Approximate values from a learned model for materials that may not exist (not first-principles results)

trigonal Hg$_3$SnTe$_2$F$_6$ (P-3m1, no. 164); ML-r2SCAN+rVV10; n-type DOS effective mass: 0.70 m_0
Li2CeGaSe4 (P1); ML-r²SCAN; n-type DOS effective mass: 11.0 m_0
trigonal Mg$_6$N$_3$HBr$_2$ (P-3m1, no. 164); ML-r²SCAN; n-type DOS effective mass: 0.52 m_0
hexagonal RbErS$_2$ (P6$_3$/mmc, no. 194); ML-r2SCAN+rVV10; n-type DOS effective mass: 1.29 m_0
monoclinic O$_{14}$H$_8$CuN$_5$ (C2/c, no. 15); ML-r2SCAN+rVV10; n-type DOS effective mass: 15.6 m_0
monoclinic Ca$_2$Fe$_2$SnBi$_2$P$_4$O$_{20}$ (P2$_1$/c, no. 14); ML-r2SCAN+U; n-type DOS effective mass: 22.7 m_0
Ba3WO6 (P4/mmm); ML-r²SCAN; n-type DOS effective mass: 1.09 m_0
monoclinic Cs$_3$Na$_2$IO$_6$ (C2/m, no. 12); ML-r²SCAN; n-type DOS effective mass: 0.51 m_0
monoclinic CaRhF$_5$ (C2/c, no. 15); ML-r²SCAN; n-type DOS effective mass: 4.2 m_0
orthorhombic K$_2$Cu$_2$HfTe$_4$ (C222, no. 21); ML-r2SCAN+rVV10; n-type DOS effective mass: 0.75 m_0
triclinic CrTa$_3$(AsO$_4$)$_6$ (P1, no. 1); ML-r²SCAN; n-type DOS effective mass: 4.4 m_0
orthorhombic AsF (arsenic monofluoride) (Aem2, no. 39); ML-r2SCAN+rVV10; n-type DOS effective mass: 1.24 m_0
Li3Pr3TiS8 (R-3m); ML-r²SCAN; n-type DOS effective mass: 3.1 m_0
rhombohedral Ca$_3$GeCl$_8$ (R-3m, no. 166); ML-r2SCAN+rVV10; n-type DOS effective mass: 1.75 m_0
Cs2UHfO6 (Fm-3m); ML-r²SCAN; n-type DOS effective mass: 36 m_0
AlIn2Ga2SiAgS8 (P-1); ML-r²SCAN; n-type DOS effective mass: 1.18 m_0
triclinic C$_{10}$H$_{18}$N$_2$O$_7$Zn (P-1, no. 2); ML-r2SCAN+rVV10; n-type DOS effective mass: 8.9 m_0
C16H20N2OS (P-1); ML-r2SCAN+rVV10; n-type DOS effective mass: 6.1 m_0
orthorhombic CaCd$_3$In$_2$PtO$_9$ (Imma, no. 74); ML-r²SCAN; n-type DOS effective mass: 0.31 m_0
rhombohedral Ge$_3$SeS$_8$ (R-3m, no. 166); ML-r2SCAN+rVV10; n-type DOS effective mass: 0.68 m_0
monoclinic SrMgSn$_2$Se$_4$ (P2/m, no. 10); ML-r2SCAN+rVV10; n-type DOS effective mass: 0.28 m_0
trigonal SrZrTeO$_6$ (P-31c, no. 163); ML-r²SCAN; n-type DOS effective mass: 0.97 m_0
K6H5I (C2/m); ML-r2SCAN+rVV10; n-type DOS effective mass: 1.37 m_0
cubic Li$_4$Al$_3$Si$_3$O$_{12}$F (P-43n, no. 218); ML-r²SCAN; n-type DOS effective mass: 0.53 m_0
trigonal Ba$_2$Sr$_4$N$_3$Cl$_3$ (P-3m1, no. 164); ML-r2SCAN+rVV10; n-type DOS effective mass: 1.26 m_0
Ca2NiN2 (C2/m); ML-r²SCAN; n-type DOS effective mass: 4.8 m_0
triclinic C$_6$H$_{10}$SiSe$_5$P (P-1, no. 2); ML-r2SCAN+rVV10; n-type DOS effective mass: 2.8 m_0
monoclinic Ca$_2$NpVO$_6$ (P2$_1$/c, no. 14); ML-r²SCAN; n-type DOS effective mass: 3.4 m_0
Lu3InCu2O8 (P-1); ML-r²SCAN; n-type DOS effective mass: 6.4 m_0
rhombohedral RbBe$_2$CrF$_8$ (R-3, no. 148); ML-r2SCAN+U; n-type DOS effective mass: 28 m_0
orthorhombic Pr$_3$SmRu$_4$O$_{14}$ (Cmcm, no. 63); ML-r²SCAN; n-type DOS effective mass: 2.12 m_0
CaLaCuTeS2 (Cmcm); ML-r2SCAN+rVV10; n-type DOS effective mass: 1.22 m_0